Task: estimate the ML-HSE06 result for Cs2K2NaLiNb2H12 (space group Fm-3m).
Answer: predicted E_gap 1.36 eV

Q: What does ML-HSE06 give for KCoW5O15 (space group R-3c, no. 167)?
A: The predicted E_gap is 0.18 eV.

Task: estimate the ML-HSE06 result for Ga7Ti8FeF48 (space group P-1, no. 2).
Answer: predicted E_gap 2.19 eV

Task: estimate the ML-HSE06 result for SiB4O8 (space group Pba2).
Answer: predicted E_gap 9.24 eV

Q: What does ML-G0W0@HSE06 with spin-orbit coupling give for LuIn3C3 (space group P6_3/mmc, no. 194)?
A: The predicted E_gap is 0.54 eV.

Task: estimate the ML-GW (G0W0@r2SCAN) result for Pr2SCl4 (space group C2/c, no. 15) (remark: 4f levels left out).
Answer: predicted E_gap 5.71 eV

Q: What does ML-HSE06 give for BiPaS4 (space group Pmc2_1, no. 26)?
A: The predicted E_gap is 1.85 eV.

Task: estimate the ML-HSE06 result for MnAuSe2 (space group R-3m, no. 166).
Answer: predicted E_gap 0.00 eV